Estimates for ideal, clean interfaces

When a C15 MgCu2(110)/β-PbF2(110) junction is calculated with surrogate r2SCAN+rVV10 (remark: this method failed a lab check: work of separation), the ideal work of separation is 1.23 J m-2.
When an orthorhombic SrSn(010)/cubic CoAl(110) junction is calculated with surrogate r2SCAN+rVV10, the ideal work of separation is 1.39 J m-2.